Learned estimates of DFT results for possibly hypothetical materials (not first-principles results).

According to ML-r²SCAN+rVV10, tetragonal BaWO₄(101) on cubic Ge(111) has a shortest film–substrate distance of 1.96 Å. According to ML-r²SCAN+rVV10, cubic Na₂S(111) on monoclinic BaTi₂O₅(10-1) has a shortest film–substrate distance of 2.21 Å.